A fitted model's guesses for known or invented materials (not first-principles results)

When a magnesium-site vacancy in MgSrGe (Pnma) is calculated with ML-HSE06 hybrid DFT (remark: further charges may be stable), the transition level above valence band (0/-1) is 0.00 eV.
We ran ML-r2SCAN with HSE06 band edges on a palladium-for-calcium substitution in calcium selenogallate (Fddd) (remark: further charges may be stable) and found that its transition level above valence band (0/-1) is 1.24 eV.
When a nitrogen-for-oxygen substitution in lanthanum calcium oxyborate (Cm) is calculated with ML-DD-RSH-CAM (remark: further charges may be stable), the transition level above valence band (0/-1) is 4.16 eV.
When a cadmium antisite on the boron site in Cd2LiBS4 (I-42m) is calculated with ML-r2SCAN+rVV10 with HSE06 band edges (remark: further charges may be stable), the transition level above valence band (0/-1) is 0.72 eV.
We ran ML-HSE06 hybrid DFT on a selenium-for-antimony substitution in BiMgSr2Sb (Cmc21) (remark: further charges may be stable) and found that its transition level above valence band (0/-1) is 1.37 eV.
We ran ML-DD-RSH-CAM on a phosphorus antisite on the indium site in ordered Ga0.75In0.25P (P-43m) (remark: further charges may be stable) and found that its transition level above valence band (0/-1) is 1.99 eV.
We ran ML-r2SCAN with HSE06 band edges on a manganese-for-germanium substitution in GeSe2O6 (P21/c) (remark: further charges may be stable) and found that its transition level above valence band (0/-1) is 3.29 eV.
We ran ML-r2SCAN+rVV10 with HSE06 band edges on interstitial Pb in Rb2PbO3 (Pnma) (remark: further charges may be stable) and found that its transition level above valence band (0/-1) is 2.56 eV.
We ran ML-HSE06 hybrid DFT on N on S's site in Ta2Pd3S8 (Pbam) (remark: further charges may be stable) and found that its transition level above valence band (0/-1) is 0.54 eV.
When a nitrogen-for-selenium substitution in HgCu2GeSeO3 (Cm) is calculated with ML-r2SCAN with HSE06 band edges (remark: further charges may be stable), the transition level above valence band (0/-1) is 0.25 eV.
When Li on Se's site in Cs2NpPuSe4 (P2/m) is calculated with ML-HSE06 hybrid DFT (remark: further charges may be stable), the transition level above valence band (0/-1) is 1.37 eV.
We ran ML-HSE06 hybrid DFT on an iodine-for-oxygen substitution in foordite (tin niobate) (remark: further charges may be stable) and found that its transition level above valence band (0/-1) is 2.21 eV.
We ran ML-DD-RSH-CAM on interstitial niobium in NbTlO4 (P-3m1) (remark: further charges may be stable) and found that its transition level above valence band (0/-1) is 4.48 eV.
We ran ML-DD-RSH-CAM on interstitial zirconium in strontium zirconate (R-3c) (remark: further charges may be stable) and found that its transition level above valence band (0/-1) is 5.81 eV.
We ran ML-r2SCAN+rVV10 with HSE06 band edges on a palladium-for-magnesium substitution in Bi2MgBa2 (Cmc21) (remark: further charges may be stable) and found that its transition level above valence band (0/-1) is 0.24 eV.
When a tellurium antisite on the gallium site in GaTeBr (Pnnm) is calculated with ML-r2SCAN+rVV10 with HSE06 band edges (remark: further charges may be stable), the transition level above valence band (0/-1) is 1.56 eV.
When Cd on S's site in MgCdS2 (Pmc21) is calculated with ML-DD-RSH-CAM (remark: further charges may be stable), the transition level above valence band (0/-1) is 3.87 eV.
When a magnesium antisite on the sodium site in MgNaP (P4/nmm) is calculated with ML-HSE06 hybrid DFT (remark: further charges may be stable), the transition level above valence band (0/-1) is 2.30 eV.
We ran ML-r2SCAN with HSE06 band edges on a carbon-for-arsenic substitution in Zn2SrAs2 (Pnma) (remark: further charges may be stable) and found that its transition level above valence band (0/-1) is 0.00 eV.
When interstitial fluorine in Li2B6O9F2 (Cc) is calculated with ML-r2SCAN with HSE06 band edges (remark: further charges may be stable), the transition level above valence band (0/-1) is 2.35 eV.
When a silver-site vacancy in AgY3SiO7 (Cmc21) is calculated with ML-HSE06 hybrid DFT (remark: further charges may be stable), the transition level above valence band (0/-1) is 0.79 eV.
When an iridium-site vacancy in IrAgK2Cl6 (R-3) is calculated with ML-HSE06 hybrid DFT (remark: further charges may be stable), the transition level above valence band (0/-1) is 0.91 eV.
When a selenium antisite on the zinc site in BeZnSe2 (I-42d) is calculated with ML-HSE06 hybrid DFT (remark: further charges may be stable), the transition level above valence band (0/-1) is 2.13 eV.
We ran ML-r2SCAN with HSE06 band edges on a nitrogen-for-oxygen substitution in Mg4Se3O (R3m) (remark: further charges may be stable) and found that its transition level above valence band (0/-1) is 1.19 eV.
When a lithium-for-magnesium substitution in CdMg2Se3 (Cc) is calculated with ML-r2SCAN+rVV10 with HSE06 band edges (remark: further charges may be stable), the transition level above valence band (0/-1) is 0.77 eV.
We ran ML-HSE06 hybrid DFT on an antimony-for-tin substitution in SnLa2S5 (Pbam) (remark: further charges may be stable) and found that its transition level above valence band (0/-1) is 0.48 eV.
We ran ML-DD-RSH-CAM on a niobium-for-calcium substitution in Hg2CdMg2Ca6O11 (P21/m) (remark: further charges may be stable) and found that its transition level above valence band (0/-1) is 3.92 eV.
We ran ML-HSE06 hybrid DFT on Ga on Te's site in CuCd2GaTe4 (I-42m) (remark: further charges may be stable) and found that its transition level above valence band (0/-1) is 0.87 eV.
When Ga on Ge's site in GeO2 (I4/m) is calculated with ML-HSE06 hybrid DFT (remark: further charges may be stable), the transition level above valence band (0/-1) is 1.09 eV.
When interstitial potassium in potassium thorium phosphate (C2/c) is calculated with ML-r2SCAN with HSE06 band edges (remark: further charges may be stable), the transition level above valence band (0/-1) is 6.08 eV.
When a carbon-for-selenium substitution in ordered AgAlTe0.5Se1.5 (C2) is calculated with ML-r2SCAN+rVV10 with HSE06 band edges (remark: further charges may be stable), the transition level above valence band (0/-1) is 0.53 eV.
When an arsenic-for-selenium substitution in boron diselenide (P1) is calculated with ML-r2SCAN+rVV10 with HSE06 band edges (remark: further charges may be stable), the transition level above valence band (0/-1) is 1.36 eV.